Within ML-r2SCAN meta-GGA, ScMnAg intermetallic (space group P4/nmm, tetragonal) is found to have a reflectance (550 nm) of 50.4 %.
rhenium technetium silicide (ReTc2Si) (space group P4/mmm, tetragonal) was studied in ML-r2SCAN meta-GGA, where its reflectance (550 nm) equals 54.1 %.
BaPdSi (space group P213) was studied in ML-r2SCAN meta-GGA, where its reflectance (550 nm) equals 49.7 %.
Within ML-r2SCAN meta-GGA, Ca2Mg4CoNi3 intermetallic (space group P6/m, hexagonal) is found to have a reflectance (550 nm) of 60.4 %.
Within ML-r2SCAN meta-GGA, holmium niobium germanide (HoNbGe) (space group P4/nmm, tetragonal) is found to have a reflectance (550 nm) of 50.4 %.
Within ML-r2SCAN meta-GGA, Yb2Pt2Pb (space group P4/mbm) is found to have a reflectance (550 nm) of 54.3 %.
Cu2Mg2Ru intermetallic (space group I4/mmm, tetragonal) was studied in ML-r2SCAN meta-GGA, where its reflectance (550 nm) equals 57.0 %.
Within ML-r2SCAN meta-GGA, HfMn6GaSn5 intermetallic (space group P-6m2, hexagonal) is found to have a reflectance (550 nm) of 54.0 %.
Within ML-r2SCAN meta-GGA, ZnSc3Al (space group P-1) is found to have a reflectance (550 nm) of 52.5 %.
LaZrIr intermetallic (space group P4/nmm, tetragonal) was studied in ML-r2SCAN meta-GGA, where its reflectance (550 nm) equals 45.2 %.
Within ML-r2SCAN meta-GGA, Ca2ScIn6 (space group P-3m1) is found to have a reflectance (550 nm) of 61.1 %.
Within ML-r2SCAN+rVV10, Sb3O5F4 (space group C2/c, monoclinic) is found to have a reflectance (550 nm) of 5.0 %.
calcium iridium gallium germanide (Ca3IrGa3Ge2) (space group Pmmm, orthorhombic) was studied in ML-r2SCAN meta-GGA, where its reflectance (550 nm) equals 50.8 %.
Within ML-r2SCAN meta-GGA, La3Co2Ni4 intermetallic (space group C2/m, monoclinic) is found to have a reflectance (550 nm) of 56.5 %.
Co3Zn intermetallic (space group P-6m2, hexagonal) was studied in ML-r2SCAN meta-GGA, where its reflectance (550 nm) equals 66.8 %.
YZnIn2 intermetallic (space group P4/mmm, tetragonal) was studied in ML-r2SCAN meta-GGA, where its reflectance (550 nm) equals 70.7 %.
Within ML-r2SCAN meta-GGA, Ta3Cr12PSe8 (space group P6/mmm, hexagonal) is found to have a reflectance (550 nm) of 45.0 %.
lanthanum scandium gallium iodide (La4Sc6Ga5I5) (space group P21/m, monoclinic) was studied in ML-r2SCAN meta-GGA, where its reflectance (550 nm) equals 42.0 %.
Within ML-r2SCAN meta-GGA, MnPd3Cu4 (space group Pmm2) is found to have a reflectance (550 nm) of 58.9 %.
Within ML-r2SCAN meta-GGA, NbNiIrRh (space group Pmmm) is found to have a reflectance (550 nm) of 65.5 %.
Within ML-r2SCAN meta-GGA, PdCu2Au intermetallic (space group I4/mmm, tetragonal) is found to have a reflectance (550 nm) of 60.5 %.
Within ML-r2SCAN meta-GGA, Sr2Nb2Al intermetallic (space group C2/m, monoclinic) is found to have a reflectance (550 nm) of 51.6 %.
Au6In2Co (space group P-3m1) was studied in ML-r2SCAN meta-GGA, where its reflectance (550 nm) equals 66.1 %.
Within ML-r2SCAN meta-GGA, Ca2PdSr2 intermetallic (space group P1, triclinic) is found to have a reflectance (550 nm) of 63.4 %.